# Output of a DFT surrogate for materials that may not exist

| Formula | Space group | Case | Functional | Ionization energy [eV] |
|---|---|---|---|---|
| LiYCOCl4 | P-1 | (11-1) surface | ML-r2SCAN+rVV10 | 7.69 |
| LaAuRuO4 | Pbam, No. 55 | (120) surface plane | ML-r²SCAN | 4.38 |
| Cs2Gd2V2MoO12 | C2/c, No. 15 | (010) surface plane | ML-GGA-PBEsol | 5.18 |
| YCl3 | R-3c, No. 167 | (0001) surface plane | ML-r2SCAN+rVV10 | 8.58 |
| GaPSe2S2 | P2_1/c, No. 14 | (10-1) surface plane | ML-r²SCAN | 6.12 |
| BaIn2Se2 | P31c, No. 159 | (0001) surface plane | ML-r2SCAN+rVV10 | 4.63 |
| ThNbN3 | Cmcm, No. 63 | (130) surface plane | ML-r²SCAN | 3.77 |
| YIrS | Pnma, No. 62 | (100) surface plane | ML-r²SCAN | 3.38 |
| Li4SeBr2 | I4/mmm | (001) surface | ML-r2SCAN+D4 | 5.68 |
| Ba8As2OF8 | P-1, No. 2 | (011) surface plane | ML-r2SCAN+rVV10 | 2.58 |
| LaHf3S3N3 | R-3, No. 148 | (40-41) surface plane | ML-r²SCAN | 5.51 |
| MgScReN4 | P1, No. 1 | (10-1) surface plane | ML-r²SCAN | 4.99 |
| Na6GaAs3 | P-1, No. 2 | (10-1) surface plane | ML-r²SCAN | 2.83 |
| Cs8AlGa7Sb32 | C2/c, No. 15 | (110) surface plane | ML-r²SCAN | 3.78 |
| BaPdF6 | R-3, No. 148 | (01-12) surface plane | ML-r2SCAN+rVV10 | 8.78 |
| NaBaAlWO6 | P4_2/mmc, No. 131 | (112) surface plane | ML-r²SCAN | 6.15 |